Rough figures, taken from calculations and perturbed at random.

According to approximate r2SCAN meta-GGA, the binding energy (positive if they attract) (C_N(0) + O_N(+1) → C_N–O_N(+1)) for substitutional oxygen on the nitrogen site adjacent to substitutional carbon on the nitrogen site (ON–CN) in GaN equals 0.02 eV.
The approximate r2SCAN meta-GGA binding energy (positive if they attract) (Ge_In(+1) + F_i(0) → Ge_In–F_i(+1)) for a fluorine interstitial adjacent to substitutional germanium on the indium site (Fᵢ–Ge_{In}) in bixbyite In₂O₃ (Ia3̄, cubic) (remark: Ge_In–F_i can rearrange into a lower defect; F_i can rearrange into a lower defect) is 0.3 eV.
In approximate HSE06 hybrid DFT, the binding energy (positive if they attract) (Fermi level at the valence band's top) associated with a gallium vacancy adjacent to substitutional silicon on the antimony site (VGa–SiSb) in GaSb (remark: Si_Sb–v_Ga can rearrange into a lower defect) is about -0.05 eV.
Applied to Si on Hf's site next to Ta on Hf's site in HfZrO4 (Pc, an ordered alloy) (remark: some electrons of Si_Hf–Ta_Hf(-4) may be the host's own; Si_Hf–Ta_Hf(-4) may not be converged; some electrons of Si_Hf(-2) may be the host's own; some electrons of Ta_Hf(-4) may be the host's own), approximate HSE06 hybrid DFT gives the binding energy (positive if they attract) (Fermi level at the conduction band's bottom) as about -0.9 eV.
The approximate r2SCAN meta-GGA result for the binding energy (positive if they attract) (Au_Si(-1) + Te_Si(+2) → Au_Si–Te_Si(+1)) of a tellurium substitutional adjacent to a gold substitutional (TeSi–AuSi) in Si is 1.68 eV.
Note on a hydrogen interstitial adjacent to a fluorine interstitial (Hᵢ–Fᵢ) in monoclinic HfO₂ (remark: F_i–H_i can rearrange into a lower defect; F_i can rearrange into a lower defect): binding energy (positive if they attract) (Fermi level at the conduction band's bottom) with approximate HSE06 hybrid DFT is -0.35 eV.
Checked the approximate r2SCAN meta-GGA binding energy (positive if they attract) (H_i(+1) + H_i(+1) → H_i–H_i(+2)) for a hydrogen interstitial adjacent to a hydrogen interstitial (Hᵢ–Hᵢ) in HfO₂ (Pca2₁, orthorhombic) and got -0.02 eV.
